Estimated by a model fitted to DFT

According to ML-hybrid DFT (HSE06), a pair made of Y at the La position and C at the La position (YLa–CLa) in A-La2O3 (remark: shallow levels aren't counted) has a (-5/-3) transition level above the valence band of 4.37 eV.
According to ML-predicted hybrid DFT (HSE06), a pair made of Co at an interstitial site and As at the Si position (Co_i–As_Si) in zinc-blende SiGe (an ordered alloy) has a binding energy for (As_Si-Co_i)^{•} formed from As_Si^{•} + Co_i^{×} (positive means attraction) of 0.02 eV.
According to ML-DFT (r2SCAN), Ru migration by the vacancy mechanism in CoSi2 (Fm-3m) (fluorite-type, on Si's site, paired with a vacancy of Si) has a migration barrier of 1.98 eV.
At the surrogate hybrid DFT (HSE06) level, a pair made of Sr at the B position and Fe at the B position (SrB–FeB) in h-BN (P63/mmc, hexagonal) (remark: shallow levels aren't counted) shows a (-1/0) acceptor level above the valence band of 2.6 eV.